These calculated values have been blurred a little, so none is exact.

For the interface between TiTe and 4H-SiC(000$\bar{1}$) (remark: this method failed its lab check), the approximate r²SCAN with HSE06 band edges p-SBH is about 1.74 eV.
We report the approximate HSE06 + SOC ΔE$_{seg}$ (bulk reference) for boron replacing silicon at site 4 (surrounded by 1 Ti and 4 Si) in atomic plane 2 of sample 1 of an amorphous Ti$_{0.33}$Si$_{0.67}$ contact on silicon as about -0.84 eV.
We report the approximate r2SCAN (-/2-) charge transition level above the VBM for a N$_\text{O}$-Si$_\text{Hf}$ pair in hafnon (hafnium silicate) as 4.4 eV.
In this work, the binding energy of the complex for neutral defects (positive means attraction) for Nb on Sn's site next to a vacancy of O in rutile SnO2 (P42/mnm) at the approximate HSE06 level is -0.2 eV.
